Machine-learning estimates, not calculations

According to ML-estimated DFT-r2SCAN, the Hf–vacancy pair moving on the C sublattice in 4H-SiC in No. 186 (neutral charge state) has a migration barrier of 5.38 eV.

At the ML-estimated DFT-HSE06 level, the K_i–P_Hf center in monoclinic HfO2 in No. 14 (remark: shallow levels aren't counted) shows a transition level ε(0/-2) measured from the VBM of 4.66 eV.